## barium chromate (P2_1/c, No. 14)
ML-HSE06 results
electronic permittivity: 3.3